Crystal & Space group & Method & Bulk modulus K [GPa] \\
\hline
GdMn3V4O12 & Im-3 & ML-GGA-PBEsol & 233 \\